Machine-learning estimates, not calculations

Crystal; Symmetry; System; Method; Result
4H-SiC; P63mc; P on C's site next to Sn on C's site; ML-HSE06; binding energy (positive = bound) for EF at the CBM -0.23 eV
carbon; Fd-3m; C–Cu defect pair (C_{i}–Cu_{i}); ML-HSE06; binding energy (positive = bound) for EF at the VBM 1.11 eV
wurtzite ZnO; -; B on Zn's site next to Ge on Zn's site; ML-predicted HSE06; binding energy (positive = bound) for (B_{Zn}–Ge_{Zn})••• formed from B_{Zn}• + Ge_{Zn}•• -0.69 eV
cubic boron monoarsenide; F-43m; Mn–Li defect pair (Mn_{B}–Li_{i}); estimated HSE06; binding energy (positive = bound) for neutral pair from neutral constituents 0.38 eV